Estimated by a model fitted to DFT

surrogate r2SCAN+rVV10 predicts that the RhTe(10-10) (P63/mmc)/RuP2(101) (Pnnm) interface (remark: this method failed a lab check: work of separation) has a work of interfacial separation of 1.46 J/m².

surrogate r2SCAN+rVV10 predicts that the SrSb2O6(10-12) (P-31m)/SrTe(100) (Fm-3m) interface has a work of interfacial separation of 0.8 J/m².

surrogate r2SCAN+rVV10 gives Pm-3m MgPd(100) on Fm-3m NbN(100) a work of interfacial separation of 2.45 J/m².

surrogate r2SCAN+rVV10 gives the KAlF4(001) (P4/mbm)/CaF2(110) (Fm-3m) interface a work of interfacial separation of 0.23 J/m².

surrogate r2SCAN+rVV10 predicts that the AuZn(111) (Pm-3m)/Cu2SnTe3(101) (Imm2) interface has a work of interfacial separation of 1.34 J/m².

surrogate r2SCAN+rVV10 predicts that the LiZn(111) (Fd-3m)/TaB2(10-11) (P6/mmm) interface has a work of interfacial separation of 1.91 J/m².

surrogate r2SCAN+rVV10 predicts that the W(110) (Im-3m)/Na2Te(110) (Fm-3m) interface (remark: this method failed a lab check: work of separation) has a work of interfacial separation of 1.08 J/m².

surrogate r2SCAN+rVV10 gives Ti(0001) deposited on OsO2(101) (rutile type) (remark: this method has passed no lab check, and failed one on pairs that react) a work of separation (WoS) of 6.72 J/m².

surrogate r2SCAN+rVV10 predicts that Ag(111) deposited on MgF2(110) (rutile type) (remark: this method failed a lab check: a work of adhesion's change between two substrates) has a work of separation (WoS) of 0.49 J/m².

surrogate r2SCAN+rVV10 gives the ZrW2(111) (Fd-3m)/PdSb2(100) (Pa-3) interface a work of interfacial separation of 3.38 J/m².

surrogate r2SCAN+rVV10 predicts that the NaF(100) (Fm-3m)/Ga2O3(10-11) (R-3c) interface has a work of interfacial separation of 0.63 J/m².

surrogate r2SCAN+rVV10 gives the Ir3Si(001) (I4/mcm)/Sr4As2O(001) (I4/mmm) interface (remark: this method failed a lab check: work of separation) a work of interfacial separation of 1.99 J/m².